Estimates, from a fitted model

ML-estimated fundamental gap [eV]:
Ni0.01Sb1.99S3: 1.69
SrCdFe4O8: 2.02
SrLa4Al2Pb4O18: 2.70
Sr0.5Eu0.5In2S4: 1.85
Zn3AgPSe6: 2.05
Cu3NbS3.5Se0.5: 2.46
MnZn4Te5: 2.26
DyAs2RuO8: 2.17
Bi4Pt(SeO3)4: 2.43
Hg4P2Cl3: 2.02
Ca2O3: 4.77
AlCdO4: 4.24
ZnAg2GeS4: 2.54
BaMg2O3: 5.66
AgIrS2: 1.20
Cu2.94Ni0.06N: 1.27
Bi2S0.95Se0.05I2O11: 3.75
CaSbS3: 1.85
KLi0.1W1.9O6: 3.38
InAs0.96Bi0.04: 0.32
K3LiMn2O8: 1.00
Sr4Eu3Cu6Br5O12: 1.61
Er0.92Dy0.08FeO3: 2.07
Mg(InTe2)2: 1.56
CdTe1.8Si0.2: 1.23
Bi2S2Te0.15Se0.85: 0.63
LaSbTeSe2: 0.58
LiCuS: 2.48
In2Gd3Se7I: 1.66
Ce3Cu0.324Ag0.486SnS7: 1.90
ScAgGeSe4 (I-4, no. 82): 1.43
RbPPbSe4: 1.90